Calculated results with some random noise added

wurtzite GaN, cadmium-calcium pair (Cd$_{Ga}$–Ca$_{Ga}$) / approximate HSE06 / E$_{b}$ (energy released on pairing) for neutral pair from neutral constituents -0.16 eV
h-BN (space group P63/mmc), B on N's site next to C on N's site / approximate HSE06 / E$_{b}$ (energy released on pairing) for (B$_{N}$-C$_{N}$)$^{2-}$ formed from B$_{N}^{-}$ + C$_{N}^{-}$ -0.94 eV
monoclinic HfO$_{2}$, magnesium-lutetium pair (Mg$_{Hf}$–Lu$_{Hf}$) / approximate HSE06 (remark: the host may rearrange around Lu_Hf–Mg_Hf(+2); the host may rearrange around Mg_Hf(+1)) / E$_{b}$ (energy released on pairing) for (Lu$_{Hf}$-Mg$_{Hf}$)$^{2+}$ formed from Lu$_{Hf}^{+}$ + Mg$_{Hf}^{+}$ 0.76 eV
zinc-blende GaP (space group F-43m), Te on P's site next to a vacancy of P / approximate HSE06 (remark: Te_P–v_P can rearrange into a lower defect; v_P can rearrange into a lower defect) / E$_{b}$ (energy released on pairing) for neutral pair from neutral constituents 2.43 eV
wurtzite AlN (space group P63mc), Ga on Al's site next to interstitial N / approximate HSE06 / E$_{b}$ (energy released on pairing) for neutral pair from neutral constituents -0.48 eV
beta-Si3N4 (space group P63/m), Al on Si's site next to Al on Si's site / approximate HSE06 / E$_{b}$ (energy released on pairing) for Fermi level at the conduction band minimum -0.54 eV
α-quartz GeO2 (space group P3121), Y on Ge's site next to a vacancy of O / approximate HSE06 (remark: Y_Ge can rearrange into a lower defect) / E$_{b}$ (energy released on pairing) for neutral pair from neutral constituents 2.15 eV
alpha-quartz SiO$_{2}$, tin-nitrogen pair (Sn$_{Si}$–N$_{O}$) / approximate HSE06 / E$_{b}$ (energy released on pairing) for neutral pair from neutral constituents -0.03 eV
diamond cubic Si (space group Fd-3m), In on Si's site next to N on Si's site / approximate HSE06 / E$_{b}$ (energy released on pairing) for (In$_{Si}$-N$_{Si}$)$^{0}$ formed from In$_{Si}^{-}$ + N$_{Si}^{+}$ 1.73 eV
2H-MoS2 (space group P63/mmc), Cl on S's site next to N on S's site / approximate HSE06 / E$_{b}$ (energy released on pairing) for Fermi level in the middle of the gap 0.97 eV
monoclinic ZrO2 (space group P21/c), C on O's site next to interstitial F / approximate HSE06 (remark: C_O–F_i(0) can rearrange into a lower defect; the host may rearrange around C_O–F_i(0); C_O–F_i can rearrange into a lower defect; the host may rearrange around F_i(0); F_i can rearrange into a lower defect) / E$_{b}$ (energy released on pairing) for neutral pair from neutral constituents 3.6 eV
wurtzite ZnO, hydrogen-silver pair (H$_{i}$–Ag$_{Zn}$) / approximate HSE06 / E$_{b}$ (energy released on pairing) for neutral pair from neutral constituents 2.59 eV
HfZrO4 (space group Pc), C on O's site next to N on O's site, an ordered alloy / approximate HSE06 (remark: a level of C_O–N_O may be missing) / E$_{b}$ (energy released on pairing) for (C$_{O}$-N$_{O}$)$^{0}$ formed from C$_{O}^{+}$ + N$_{O}^{-}$ 2.37 eV
hexagonal La$_{2}$O$_{3}$, fluorine-aluminum pair (F$_{O}$–Al$_{La}$) / approximate HSE06 / E$_{b}$ (energy released on pairing) for (Al$_{La}$-F$_{O}$)$^{0}$ formed from Al$_{La}^{-}$ + F$_{O}^{+}$ 0.15 eV
4H-SiC (space group P6$_{3}$mc, #186), vacancy-chlorine pair (V$_{C}$–Cl$_{C}$) / approximate HSE06 (remark: Cl_C–v_C(+4) may not be converged) / E$_{b}$ (energy released on pairing) for (Cl$_{C}$-V$_{C}$)$^{4+}$ formed from Cl$_{C}^{3+}$ + V$_{C}^{+}$ -0.59 eV
rutile SnO$_{2}$ (space group P4$_{2}$/mnm, #136), nitrogen-indium pair (N$_{O}$–In$_{Sn}$) / approximate HSE06 (remark: In_Sn–N_O(+4) may not be converged; N_O(+5) can rearrange into a lower defect; N_O(+5) may not be converged; the host may rearrange around N_O(+5)) / E$_{b}$ (energy released on pairing) for Fermi level at the valence band maximum 2.82 eV